Within ML-r2SCAN, KTbTe2 (R-3m) is found to have an average LTC at 300 K excluding isotope scattering, from r2SCAN Boltzmann transport calculations of 2.83 W/mK.

CsTiW3Si8N16 (P-6m2) was studied in ML-r2SCAN, where its G equals 50 GPa.

Sc11Zn4Al9 (Cmmm) was studied in ML-r2SCAN, where its unscreened plasma frequency equals 2.54 eV.

La6InPRh (Pm) was studied in ML-r2SCAN, where its unscreened plasma frequency equals 1.55 eV.